Machine-learning estimates for materials that may not exist.

crystal; symmetry; case; method; remark; result
ZnH8C6O4; P-1; O vacancy, in the growth that favours it most; ML-r2SCAN+rVV10 with HSE06 band edges; further charges may be stable; formation energy with the Fermi level at midgap 1.9 eV
calcium molybdenum oxide (Ca3Mo2O9); Imma; (010) surface plane, from the bulk band edges; ML-HSE06; -; E_vac − E_VBM 7.4 eV
NaCl·H2O; Pmma; -; ML-r2SCAN; without LO-TO splitting; highest Γ-point phonon frequency 3775 1/cm
strontium titanium vanadium oxide (SrTiV2O8); C2/c; -; ML-HSE06; -; estimated bandgap 4.0 eV
magnesium orthostannate; Imma; Co_{Mg}, at the defect's most favorable μ limit; ML-r2SCAN with HSE06 band edges; further charges may be stable; formation energy with the Fermi level at midgap -0.1 eV
In0.4375Ga0.5625As–In0.25Al0.75As heterointerface, coherently strained to (001)-oriented InAs; -; -; ML-HSE06 + spin-orbit coupling; this method failed a lab check; conduction band offset of In0.25Al0.75As with respect to In0.4375Ga0.5625As 0.8 eV
CoRh5; P4/mmm; (105) surface; ML-r2SCAN; -; surface energy σ 2.2 J m-2
C3S3F3; R-3; (01-12) surface; ML-r2SCAN+rVV10; -; E_vac − E_VBM 6.6 eV